ML estimates for possibly hypothetical materials (not simulated directly).

Sr2Zn4AsSi3 (space group P-4m2, no. 115) was studied in ML-r²SCAN, where its ratio of absorption cross-section to particle volume for a small sphere suspended in water at wavelengths of 700 to 1350 nm equals 7.22 μm²/μm³.
a SnO (001)/GaSb (100) heterostructure was studied in ML-r2SCAN+rVV10 with HSE06 band edges, where its CBO (film relative to the substrate) equals -0.82 eV.